orthorhombic Ta2TiV3SbO17 (space group Ama2, no. 40); ML-r2SCAN; magnitude of dh 1.96 pC/N
orthorhombic GdBSe3 (space group Cmc21, no. 36); ML-r2SCAN+rVV10 and r2SCAN; magnitude of dh 2.39 pC/N
monoclinic CuV3O9 (space group Cc, no. 9); ML-r2SCAN and HSE06; magnitude of dh 3.63 pC/N
rhombohedral TlFe2ScS6 (space group R3, no. 146); ML-r2SCAN+U and HSE06; magnitude of dh 2.76 pC/N
monoclinic InGa5BiTeSe6 (space group Cm, no. 8); ML-r2SCAN+rVV10 and r2SCAN; magnitude of dh 4.20 pC/N
orthorhombic MnHg2S3 (space group Fdd2, no. 43); ML-r2SCAN; magnitude of dh 1.07 pC/N
orthorhombic ZnBeS2 (space group Pmc21, no. 26); ML-r2SCAN; magnitude of dh 0.31 pC/N
monoclinic Ag2Al2SeS3 (space group C2, no. 5); ML-r2SCAN; magnitude of dh 0.34 pC/N